CoSi/ZnTe(001) Schottky contact; ML-r2SCAN; interface energy: 1.9 J/m^2
PtTe₂ monolayer/In(101) interface; ML-r2SCAN+rVV10 with HSE06 band edges (remark: this method failed a lab check); n-type Schottky barrier height: 0.6 eV
MgIn2O4 (Fd-3m), interstitial In; ML-HSE06 (remark: further charges may be stable); (+1/0) thermodynamic transition level above the valence band edge: 3.6 eV
amorphous Mg39Co35Si15Y11 oxide; ML-r2SCAN+rVV10 (remark: a learned potential made the glass); formation energy per atom: -2.7 eV/atom
Ru₅Zr₂HfB₂ (P4/mbm), (210) surface plane; ML-r2SCAN; work function: 4.1 eV
Te₀.₈₂Al₀.₁₈O₁.₉₁ glass; ML-r2SCAN+rVV10 (remark: a learned potential made the glass); Young's modulus: 49 GPa
CdAg₂SiSe₄ (I-42m), (001) surface plane; ML-RPBE; N adsorption energy (RPBE): 2.2 eV
HgTlTiSe₃ (P-1); ML-r2SCAN and r2SCAN+rVV10; ε(0): 26